Estimates, from a fitted model

# ML-estimated highest zone-center phonon frequency [cm-1]; ML-estimated incompressibility [GPa]
Br6Na2Pd: 255, 16.3
KCs2ZrC6N6: 2104, 17.1
O5Sc2Sr2: 698, 118
Hg2NiWO6: 815, 126
La4Fe6Si2Ni3: 353, 88
Cr3P3S2Se12Ti: 534, 28.3